Machine-learning estimates for real and hypothetical materials (not calculations)

Task: estimate the ML-HSE06 result for Rb2Cu(CO3)2 (100) (Fdd2, #43) (from the bulk band edges).
Answer: electron affinity 2.9 eV

Q: What does ML-HSE06 give for Ba2SnO3 (102) (Fddd, #70) (from the bulk band edges)?
A: The electron affinity is 1.1 eV.

Task: estimate the ML-r²SCAN+rVV10 result for the (111) surface of C3H6S7NaSe2 (C2/c) (from the bulk band edges).
Answer: electron affinity 3.5 eV

Task: estimate the ML-r2SCAN result for C10H8CdN2O2S2 (10-1) (P21/c, #14) (from the bulk band edges).
Answer: electron affinity 3.0 eV

Q: What does ML-r2SCAN give for La(SeO3)F (001) (P21/m, #11) (from the bulk band edges)?
A: The electron affinity is 2.1 eV.

Task: estimate the ML-HSE06 result for the (110) surface of TlZnBr3 (Pnma) (from the bulk band edges).
Answer: electron affinity 3.0 eV

Q: What does ML-r2SCAN give for AlI3 (11-20) (R-3c, #167) (from the bulk band edges)?
A: The electron affinity is 4.2 eV.

Task: estimate the ML-r²SCAN+rVV10 result for the (010) surface of Cs3Cu2I7 (Ccce) (from the bulk band edges).
Answer: electron affinity 4.7 eV

Q: What does ML-HSE06 give for the (001) surface of BaMg3TeSeO5 (P21/c) (from the bulk band edges)?
A: The electron affinity is 1.0 eV.

Q: What does ML-r2SCAN give for MgGa2TiO6 (001) (Imma, #74) (from the bulk band edges)?
A: The electron affinity is 4.5 eV.

Task: estimate the ML-r²SCAN+U result for LiNaNpF8 (110) (I-4, #82) (from the bulk band edges).
Answer: electron affinity 7.4 eV

Q: What does ML-r2SCAN give for the (210) surface of Mg6SiS8 (Fm-3m) (from the bulk band edges)?
A: The electron affinity is 3.9 eV.